According to ML-r2SCAN, the Ta<sub>5</sub>As<sub>4</sub>/diamond(110) contact has a specific interfacial energy of 4.17 J m⁻².
At the ML-r2SCAN level, Er5Ga3 on ZnO(10-10) shows a specific interfacial energy of -5.00 J m⁻².
At the ML-r2SCAN level, the TiPdGe/AlN(10-10) contact shows a specific interfacial energy of 2.00 J m⁻².
According to ML-r2SCAN, the ErS/AlGaAs<sub>2</sub>(110) contact has a specific interfacial energy of 0.34 J m⁻².